Estimates for ideal, clean interfaces

Cmce CoGe2(110) on Fddd SrN6(001) / ML-estimated r2SCAN+rVV10 (remark: this method failed a lab check: work of separation) / separation work 0.72 J m⁻²
orthorhombic Ag2SO4 (001) covered by rhombohedral CuInO2 (01-12) / ML-estimated r2SCAN+rVV10 / separation work 0.91 J m⁻²
Pm-3m Pd3Sn(110) on Fd-3m LaRu2(100) / ML-estimated r2SCAN+rVV10 / separation work 3.58 J m⁻²
Pt(111) on BaWO4(101) (scheelite structure) / ML-estimated r2SCAN+rVV10 (remark: this method failed a lab check: a work of adhesion's change between two substrates) / ideal work of separation (W_sep) 0.63 J m⁻²
P4/nmm CaHI(001) on R-3m CuAlO2(01-12) / ML-estimated r2SCAN+rVV10 / separation work 0.31 J m⁻²
rhombohedral RbYS2 (0001) covered by tetragonal YPO4 (100) / ML-estimated r2SCAN+rVV10 / separation work 0.24 J m⁻²
Pm-3m MgAg(111) on Fm-3m ThN(111) / ML-estimated r2SCAN+rVV10 / separation work 2.16 J m⁻²
cubic AlP (111)A covered by rhombohedral NaHoS2 (0001) / ML-estimated r2SCAN+rVV10 / separation work 0.83 J m⁻²
Pnma Cr3C(011) on Fm-3m ScB12(100) / ML-estimated r2SCAN+rVV10 / separation work 5.36 J m⁻²
Fm-3m HoS(100) on Fm-3m NdTe(100) / ML-estimated r2SCAN+rVV10 / separation work 0.86 J m⁻²
tetragonal BiOBr (001) covered by orthorhombic Te2SO7 (010) / ML-estimated r2SCAN+rVV10 / separation work 0.12 J m⁻²
monoclinic CoGe (001) covered by cubic Pb (111) / ML-estimated r2SCAN+rVV10 / separation work 2.27 J m⁻²
hexagonal PtSn (10-10) covered by cubic Ag (100) / ML-estimated r2SCAN+rVV10 / separation work 1.63 J m⁻²
hexagonal Ru (10-11) covered by hexagonal Os (0001) / ML-estimated r2SCAN+rVV10 / separation work 6.44 J m⁻²
tetragonal InGaP2 (112) [zincblende (110)] covered by hexagonal Ti2GaN (0001) / ML-estimated r2SCAN+rVV10 (remark: this method failed a lab check: work of separation) / separation work 3.2 J m⁻²
TiAl (101)/KTaO3 (110) (cubic perovskite structure) interface / ML-estimated r2SCAN+rVV10 (remark: this method failed a lab check: a work of adhesion's change between two substrates) / ideal work of separation (W_sep) 1.62 J m⁻²